Learned estimates of DFT results for materials that may not exist (not simulated directly)

With an ML model of a dielectric-dependent hybrid + spin-orbit coupling, we obtain for the β-Al$_{0.5}$In$_{0.25}$Ga$_{1.25}$O$_{3}$/β-Al$_{x}$In$_{1-x}$GaO$_{3}$ (x = 0.5) heterojunction on β-Al$_{1.25}$In$_{0.5}$Ga$_{0.25}$O$_{3}$(001) (remark: this method failed a lab check) a ΔE$_{c}$ (second layer relative to the first layer) of -0.21 eV.